These calculated values have been blurred a little, so none is exact

Formula; System; Theory; Remark; (0/2-) CTL above the VBM [eV]
m-HfO2; complex of Lu incorporated on the Hf sublattice and Lu incorporated on the Hf sublattice; approximate HSE06; the host may rearrange around Lu_Hf–Lu_Hf(0); 1.48